| formula | method | remark | static relative permittivity |
|---|---|---|---|
| glassy 48.7Nb2O5–22.2La2O3–29.1WO3 (mol%) | ML-r2SCAN | a learned potential made the glass | 18.5 |
| glassy Sb35Ge19Se46 | ML-r2SCAN | a learned potential made the glass | 24.7 |